Estimates, from a fitted model

Columns: ML-estimated bandgap [eV]; ML-estimated formation enthalpy [eV atom⁻¹]
K<sub>3</sub>P<sub>0.94</sub>Sb<sub>0.06</sub>, 1.12 -0.41
Rb<sub>3</sub>Nd<sub>0.99</sub>Ce<sub>0.01</sub>P<sub>2</sub>O<sub>8</sub> (P2<sub>1</sub>/m), 7.21 -2.91
CuBaAsSe3, 1.64 -0.92
Eu<sub>0.92</sub>Cu<sub>2</sub>SiHg<sub>0.08</sub>S<sub>4</sub>, 2.44 -1.08
Sr<sub>4</sub>Ge<sub>3</sub>S<sub>9</sub>I<sub>2</sub>, 2.76 -1.41
Li2Te3, 0.83 -0.65
Y<sub>0.25</sub>Sc<sub>0.75</sub>Ag<sub>3</sub>P<sub>2</sub>S<sub>8</sub>, 2.31 -0.66
TaDy<sub>5</sub>Br<sub>2</sub>O<sub>9</sub>, 4.14 -3.53
Cd<sub>0.04</sub>In<sub>0.96</sub>Te<sub>0.02</sub>As<sub>0.98</sub>, 0.53 -0.27
Fe<sub>2</sub>KS<sub>4</sub>O<sub>16</sub>, 2.46 -1.66
Y2S0.99Te0.01Se2, 2.29 -2.25
AsH5AuC5ClO, 2.75 -0.12
Tl<sub>0.8</sub>Cu<sub>0.2</sub>Se, 0.66 -0.27
Pb0.89Ag0.11Se, 0.39 -0.47
Al<sub>0.94</sub>In<sub>0.06</sub>N, 5.33 -1.54
Zn<sub>2</sub>MoS<sub>0.05</sub>Se<sub>0.95</sub>O<sub>7</sub>, 4.30 -1.66
In<sub>1.86</sub>Fe<sub>0.14</sub>O<sub>3</sub>, 3.08 -1.86
CrBr<sub>2</sub>O<sub>8</sub>, 2.64 -0.35
Ta<sub>0.5</sub>Hf<sub>0.42</sub>N<sub>0.58</sub>O<sub>1.5</sub>, 2.28 -2.75
Pr<sub>0.15</sub>Ho<sub>2.85</sub>Mg<sub>0.5</sub>SiS<sub>7</sub>, 2.66 -1.89
Pb<sub>0.4</sub>Ca<sub>0.3</sub>Ba<sub>0.075</sub>Sr<sub>0.225</sub>MoO<sub>4</sub>, 3.50 -2.29
PbIn<sub>5.85</sub>Al<sub>0.15</sub>O<sub>10</sub>, 3.37 -1.83
Li<sub>0.98</sub>Na<sub>0.02</sub>InS<sub>2</sub>, 3.52 -1.10
Nd0.6Y0.4VO4, 3.55 -3.16